Machine-learning estimates, not calculations

zinc-blende InP, nitrogen on the phosphorus site next to an extra, interstitial iron atom by surrogate HSE06 => binding energy (positive if they attract) (N_P(0) + Fe_i(+2) → N_P–Fe_i(+2)) 0.25 eV
HfZrO4 in Pc, La_Zr-V_Zr complex, an ordered alloy by ML-predicted HSE06 => complex binding energy, La_Zr(-1) + v_Zr(0) → La_Zr–v_Zr(-1) 0.87 eV
β-Ga2O3, copper replacing a gallium atom next to sulfur on the oxygen site by ML-estimated HSE06 => binding energy (positive if they attract) (Cu_Ga(0) + S_O(+4) → Cu_Ga–S_O(+4)) 3.2 eV
Si-I, B on Si's site next to Ga on Si's site by ML-predicted HSE06 => binding energy of the complex formed via B_Si(-1) + Ga_Si(-1) + h⁺ → B_Si–Ga_Si(-1) -0.02 eV
tetragonal SrTiO3 in I4/mcm, vacancy of Ti next to interstitial Cl by estimated HSE06 => equilibrium binding energy at mid-gap 1.67 eV
monoclinic HfO2, first-neighbour pair formed by the I-on-O substitution and an extra N atom between lattice sites by ML-estimated HSE06 => fixed-charge binding energy for I_O(+1) + N_i(+2) → I_O–N_i(+3) -0.12 eV
3C-SiC, complex of P at a Si site and a Si vacancy by ML-HSE06 => binding energy of the neutral pair 1.54 eV
wurtzite BeO, Mg_Be-Na_Be pair by ML-HSE06 => binding energy (Fermi level at mid-gap) 0.01 eV